Estimates from a network trained on simulations for materials that may not exist

With ML-r2SCAN, we obtain for UNbS2 [R-3m] a largest local moment of 2.24 μB. Calculations on Rh$_{5}$Pt$_{5}$Zr$_{6}$ [P4/mmm] with ML-r2SCAN yield an optical reflectivity R at 450 nm of 50.4 %. With ML-PBEsol, we obtain for CrP [Cmcm] an electronic density of states at the Fermi level N(E$_{F}$) of 0.67 per eV per atom. Calculations on GaAgBa$_{4}$ [P4/mmm] with ML-r²SCAN+rVV10 yield an optical reflectivity R at 550 nm of 47.0 %. With ML-r²SCAN+U, we obtain for Mo$_{4}$LaO$_{12}$ [Im$\bar{3}$m] an interband part of Im ε(ω) at a photon energy of 3 eV of 0.85. With ML-r²SCAN+U, we obtain for KVS$_{2}$O$_{8}$ [R$\bar{3}$] a magnetization M of 0.180 μB per atom. Calculations on amorphous LaAlO$_{x}$ (La:Al = 73:27) with ML-r²SCAN with HSE06's shift (remark: a learned potential made the glass; this method failed a lab check) yield a n at 633 nm of 1.989. With ML-r2SCAN, we obtain for SrYbCN$_{2}$Cl$_{2}$ [Cm] a r2SCAN band gap without spin-orbit coupling of 0.88 eV. Calculations on Ruddlesden–Popper Ti$_{2}$Gd$_{2}$O$_{5}$S$_{2}$ with ML-r2SCAN yield a m$_{h}$* (ab plane) of 0.49 m₀. Calculations on SnZnNa$_{2}$Se$_{4}$ [I$\bar{4}$2m] with ML-r2SCAN yield a conduction-band density-of-states effective mass of 0.29 m₀. With ML-r2SCAN, we obtain for W$_{5}$Ni$_{4}$V$_{5}$Al$_{6}$ [P4mm] a single-crystal elastic constant C12 of 130 GPa. Calculations on WMgF$_{6}$ [R$\bar{3}$] with ML-r²SCAN+U and HSE06 yield a maximum polar LO phonon wavenumber of 665 cm⁻¹. With ML-r²SCAN shifted to the HSE06 gap+SOC, we obtain for Tl2Pb2BrCl5 [Amm2] a birefringence Δn at long wavelengths of 0.095. Calculations on CuTi$_{7}$C$_{6}$N$_{2}$ [Fm$\bar{3}$m] with ML-r2SCAN yield an optical reflectivity R at 450 nm of 46.1 %. With ML-r²SCAN+rVV10, we obtain for La3LiGeTe7 [P63] (at 300 K) a median lifetime of the phonons responsible for heat conduction of 16.7 ps. With ML-r²SCAN+U, we obtain for ZnCo3Fe8Te16 [P-4m2] a single-crystal elastic constant C33 of 56 GPa. With ML-r²SCAN shifted to the HSE06 gap, we obtain for NaSi$_{2}$N$_{3}$ [Cmc2$_{1}$] a long-wavelength refractive index of 1.93. With ML-r²SCAN+rVV10, we obtain for amorphous La$_{0.38}$Al$_{0.25}$Hf$_{0.19}$Si$_{0.18}$O$_{x}$ (remark: a learned potential made the glass) an average cation coordination number of 5.69. With ML-r2SCAN, we obtain for a (321)-oriented MnLa$_{2}$N$_{3}$ surface [I4$_{1}$/amd] a direction-averaged surface stress (tensile positive) of 0.97 N/m. Calculations on Na3Al2GaSe6 [P21] with ML-r2SCAN yield a Debye temperature from the mean lattice vibrational frequency of 320 K. With ML-r2SCAN, we obtain for Zn$_{20}$Sc$_{3}$Mg$_{16}$La [P$\bar{3}$m1] an optical reflectivity R at 633 nm of 71.7 %. Calculations on lisitsynite (KSi$_{2}$BO$_{6}$) with ML-r2SCAN yield a Debye temperature from the mean lattice vibrational frequency of 1052 K. Calculations on Ti$_{3}$HfLa$_{7}$C$_{58}$ [P6mm] with ML-r2SCAN yield a lowest-energy plasmon of 3.1 eV. Calculations on RhGaTeO$_{6}$ [P4$_{2}$mc] (T = 300 K) with ML-r2SCAN yield a heat-carrier mean free path (median) of 84 nm.